At the ML-r2SCAN meta-GGA level, the interface between TaY and Al2O3 (remark: a learned potential made the glass) shows a work per unit area to separate the interface without relaxation of 3.49 J m-2.

According to ML-HSE06 hybrid DFT, In2ZnGeAs4 (Pca21, No. 29) has a predicted E_gap of 0.70 eV.

At the ML-r2SCAN+rVV10 with HSE06 band edges level, a WC (11-20) contact to Nd2O3 (0001), coincidence cell 2 (remark: this method failed a lab check; 4f levels left out) shows a φ_Bn of 1.73 eV.

At the ML-r2SCAN+rVV10 with HSE06 band edges level, an AlB2-type YSi2 (10-11) contact to HfSiO4 (110) (remark: this method failed a lab check) shows a φ_Bn of 1.98 eV.